Machine-learning estimates, not calculations

ML-predicted HSE06 run on 3C-SiC, Cr–vacancy pair moving on the C sublattice, -1 charge state finished: migration barrier = 4.66 eV